# Estimates from a network trained on simulations for materials that may not exist (not first-principles results)

Q: What does ML-DFT-r2SCAN give for orthorhombic SrCuO2 (Cmme, orthorhombic)?
A: The hole effective mass m_p* is 0.74 m_0.

Q: What does ML-r2SCAN+rVV10 with HSE06 band edges give for the tetragonal AgIn5Se8(001)/rhombohedral NaYS2(0001) heterojunction, lattice match 3?
A: The valence-band edge of AgIn5Se8 above that of NaYS2 is -0.59 eV.